Estimated by a model fitted to DFT

Task: estimate the ML-predicted HSE result for a N_{O}-C_{i} pair in monoclinic ordered Hf0.5Zr0.5O2 [Pc] (an ordered alloy).
Answer: binding energy of the complex ((N_{O}–C_{i})^{3-} from N_{O}^{1-} + C_{i}^{2-}, positive if bound) -0.07 eV

Q: What does surrogate HSE give for a B_{C}-Cu_{i} pair in 4H-silicon carbide?
A: The binding energy of the complex ((B_{C}–Cu_{i})^{1+} from B_{C}^{0} + Cu_{i}^{1+}, positive if bound) is 0.86 eV.

Q: What does estimated HSE give for Ag on Zn's site next to In on Zn's site in zinc-blende ZnS [F-43m]?
A: The binding energy of the complex ((Ag_{Zn}–In_{Zn})^{1+} from Ag_{Zn}^{0} + In_{Zn}^{1+}, positive if bound) is 0.14 eV.

Task: estimate the ML-estimated HSE result for Sn on Y's site next to interstitial Cu in cubic Y2O3 [Ia-3].
Answer: binding energy of the complex ((Sn_{Y}–Cu_{i})^{2+} from Sn_{Y}^{1+} + Cu_{i}^{1+}, positive if bound) 0.12 eV

Q: What does ML-predicted HSE give for an As_{N}-Ga_{Al} pair in wurtzite aluminum nitride [P63mc]?
A: The binding energy of the complex (neutral pair from neutral constituents, positive if bound) is 0.14 eV.

Q: What does ML-HSE give for a Fe_{In}-W_{In} pair in bixbyite indium oxide [Ia-3]?
A: The binding energy of the complex ((Fe_{In}–W_{In})^{3+} from Fe_{In}^{0} + W_{In}^{3+}, positive if bound) is 0.17 eV.

Task: estimate the surrogate HSE result for a Ga_{C}-K_{i} pair in cubic carbon [Fd-3m].
Answer: binding energy of the complex ((Ga_{C}–K_{i})^{1+} from Ga_{C}^{0} + K_{i}^{1+}, positive if bound) 0.79 eV

Q: What does ML-HSE give for a K_{Si}-Cu_{i} pair in alpha-quartz silica [P3221]?
A: The binding energy of the complex ((K_{Si}–Cu_{i})^{0} from K_{Si}^{1-} + Cu_{i}^{1+}, positive if bound) is 3.01 eV.

Task: estimate the ML-predicted HSE result for a Zr_{Ga}-Ga_{i} pair in hexagonal gallium nitride.
Answer: binding energy of the complex ((Zr_{Ga}–Ga_{i})^{1+} from Zr_{Ga}^{1+} + Ga_{i}^{1+} + e⁻, positive if bound) 0.38 eV

Task: estimate the estimated HSE result for an Al_{Hf}-Te_{O} pair in monoclinic hafnium oxide [P21/c].
Answer: binding energy of the complex ((Al_{Hf}–Te_{O})^{1+} from Al_{Hf}^{1-} + Te_{O}^{2+}, positive if bound) 2.56 eV

Task: estimate the ML-HSE result for a Hf_{Cd}-P_{Te} pair in zinc blende cadmium telluride [F-43m].
Answer: binding energy of the complex ((Hf_{Cd}–P_{Te})^{1+} from Hf_{Cd}^{2+} + P_{Te}^{1-}, positive if bound) 0.84 eV

Task: estimate the surrogate HSE result for C on Si's site next to interstitial Be in zinc-blende SiGe [F-43m] (an ordered alloy).
Answer: binding energy of the complex ((C_{Si}–Be_{i})^{2+} from C_{Si}^{0} + Be_{i}^{2+}, positive if bound) 0.18 eV

Task: estimate the ML-HSE result for S on O's site next to interstitial Co in HfSiO4 [I41/amd].
Answer: binding energy of the complex (neutral pair from neutral constituents, positive if bound) 0.51 eV

Q: What does ML-HSE give for a Ba_{Zn}-Fe_{Ga} pair in monoclinic IGZO [P2/m] (an ordered alloy)?
A: The binding energy of the complex ((Ba_{Zn}–Fe_{Ga})^{0} from Ba_{Zn}^{0} + Fe_{Ga}^{0}, positive if bound) is 0.07 eV.

Q: What does surrogate HSE give for C on O's site next to interstitial H in rutile TiO2 [P42/mnm]?
A: The binding energy of the complex ((C_{O}–H_{i})^{5+} from C_{O}^{4+} + H_{i}^{1+}, positive if bound) is 0.35 eV.

Task: estimate the ML-estimated HSE result for interstitial Be next to interstitial Be in rhombohedral LaAlO3 [R-3c].
Answer: binding energy of the complex (neutral pair from neutral constituents, positive if bound) 0.76 eV

Task: estimate the surrogate HSE result for a K_{i}-Na_{i} pair in wurtzite zinc oxide.
Answer: binding energy of the complex (neutral pair from neutral constituents, positive if bound) -0.36 eV

Task: estimate the surrogate HSE result for a Cr_{i}-Ni_{i} pair in fluorite calcium fluoride.
Answer: binding energy of the complex ((Cr_{i}–Ni_{i})^{0} from Cr_{i}^{0} + Ni_{i}^{0}, positive if bound) 0.6 eV

Q: What does estimated HSE give for a F_{O}-Fe_{Al} pair in alpha-alumina [R-3c]?
A: The binding energy of the complex ((F_{O}–Fe_{Al})^{0} from F_{O}^{1+} + Fe_{Al}^{1-}, positive if bound) is 0.85 eV.

Q: What does ML-HSE give for a Te_{Si}-Cr_{i} pair in silicon-I?
A: The binding energy of the complex ((Te_{Si}–Cr_{i})^{2+} from Te_{Si}^{1+} + Cr_{i}^{1+}, positive if bound) is 0.17 eV.

Q: What does ML-predicted HSE give for a Sc_{Ga}-Ga_{i} pair in monoclinic gallium oxide?
A: The binding energy of the complex ((Sc_{Ga}–Ga_{i})^{1+} from Sc_{Ga}^{0} + Ga_{i}^{1+}, positive if bound) is 0.22 eV.

Q: What does ML-predicted HSE give for a S_{As}-W_{In} pair in CuAu-I ordered In0.5Ga0.5As [P-4m2] (an ordered alloy)?
A: The binding energy of the complex ((S_{As}–W_{In})^{2+} from S_{As}^{1+} + W_{In}^{1+}, positive if bound) is -0.12 eV.

Q: What does estimated HSE give for a Mg_{Sn}-Ti_{Sn} pair in α-tin monoxide?
A: The binding energy of the complex ((Mg_{Sn}–Ti_{Sn})^{0} from Mg_{Sn}^{0} + Ti_{Sn}^{0}, positive if bound) is 0.05 eV.

Q: What does ML-estimated HSE give for a Ti_{Zr}-W_{Zr} pair in baddeleyite (zirconia)?
A: The binding energy of the complex ((Ti_{Zr}–W_{Zr})^{1+} from Ti_{Zr}^{0} + W_{Zr}^{1+}, positive if bound) is 0.14 eV.